Output of a DFT surrogate for materials that may not exist (not first-principles results)

compound; symmetry; system; method; ionisation energy [eV]
lanthanum sesquioxide (100) surface; C2/m; -; ML-r²SCAN; 4.99
YRbSe₄ (001) surface; P4/nbm; -; ML-r²SCAN+rVV10; 1.21
Ba3Sn2; P43212; (101) surface; ML-r²SCAN; 2.41
In₂Tl₂SiSe₆ (111) surface; I4/mcm; -; ML-r²SCAN+rVV10; 5.40
Co₃SiO₅ (101) surface; P4/nmm; -; ML-r²SCAN; 4.85
In₄SbP₃ (110) surface; Cmcm; -; ML-r²SCAN+rVV10; 5.18
RhAsO2S; Cmc21; (130) surface; ML-r²SCAN; 5.37
dimagnesium silicate (110) surface; P4₁22; -; ML-PBEsol; 5.83